Neither calculated nor measured, every value below is a machine-learned model's estimate of what the named method would find. Some random noise has been added.

For a system consisting of diamond-cubic Ge (Fd-3m, cubic) containing the aluminum interstitial attached to a dopant-vacancy complex of composition As4V (remark: all defects neutral), the estimated HSE06 interstitial-to-cluster binding energy is 3.9 eV.
The binding energy (positive if they attract) (between neutral defects) obtained with estimated HSE06 for the Sb_Se-C_Se associate in 2H-tungsten diselenide is about 0.76 eV.
Next is the complex formed when interstitial nitrogen joins a cluster of one B substituted next to a vacancy in diamond cubic Si (No. 227), where estimated HSE06 puts the interstitial trapping energy (energy before capture minus energy after, neutral charge states throughout) at about 4.5 eV.
According to estimated HSE06, the binding energy (positive if they attract) (between neutral defects) for chromium substituting for germanium complexed with phosphorus substituting for silicon in zinc-blende Si0.5Ge0.5 (an ordered alloy) equals 1.8 eV.
Estimated r2SCAN predicts the interfacial segregation energy for tellurium on the Ge sublattice sitting between the TiAl₂ film and the Ge(100) surface (remark: an idealized interface) to be -2.5 eV.
Note on the vacancy-ruthenium pair (Vac_Al–Ru_i) in wurtzite AlN (P6_3mc): binding energy (positive if they attract) (between neutral defects) with estimated HSE06 is 9.4 eV.
Applied to the Bᵢ-Naᵢ complex in Si, estimated HSE06 gives the binding energy (positive if they attract) (between neutral defects) as about 1.7 eV.
For the E_bind (neutral pair from neutral constituents, positive means attraction) for Re on Al's site next to Si on Al's site in α-Al2O3 (R-3c), the estimated HSE06 value is 0.86 eV.
The estimated HSE06 result for the pair binding energy (neutral defects, energy released on pairing) of a Cd substitutional neighboring a Na substitutional in diamond cubic Si (Fd$\bar{3}$m) is 1.78 eV.
Density functional theory with estimated HSE06 puts the binding energy (positive if they attract) (between neutral defects) for a Re–Zr defect pair (ReSi–ZrSi) in zinc-blende Si0.5Ge0.5 (#216, an ordered alloy) at about 0.77 eV.
Checked the estimated HSE06 binding energy (positive if they attract) (between neutral defects) for a Sb-for-O substitution adjacent to an interstitial Co atom in wurtzite ZnO (P6$_{3}$mc, #186) and got 2.4 eV.
For the binding energy of the complex for neutral defects (positive if bound) of a pair made of Ag in an interstitial position and a Ba atom occupying a Si lattice site (Ag<sub>i</sub>–Ba<sub>Si</sub>) in zinc-blende SiGe (F-43m, ordered alloy structure), estimated HSE06 yields about 2.2 eV.
Here the relaxed separation energy per unit area for the CoAl(110)/LiAlO₂(100) stack with boron at 0.56 monolayer coverage between the layers (remark: not checked against measurements) is given by estimated r2SCAN as 0.26 J/m².
The binding energy Eb for neutral defects (energy cost of separating the pair) for Be on Ge's site next to interstitial Mo in rutile GeO2 (P42/mnm), according to estimated HSE06, is about 7.9 eV.
The short answer is that the estimated HSE06 Eb (positive if bound) for neutral defects for the W–S complex (W(Ge)–S(i)) in Ge is 1.12 eV.
Note that the estimated r2SCAN relaxed separation work (lower of the values for leaving the impurity on the film or on the substrate) for a layer of CuAu(101) on a substrate of rock salt-type TaN(110) with a sheet density of 4.9e14 fluorine atoms per cm² sandwiched between them (remark: not checked against measurements) is 0.1 J/m².
Within the estimated r2SCAN approximation, the work of separation (relaxed, with the impurity staying on whichever surface gives the lower energy) for IrO₂(101) covered first with 4.1 silicon atoms per square nanometre and then with Rh(111) (remark: not checked against measurements) takes the value 1.8 J/m².
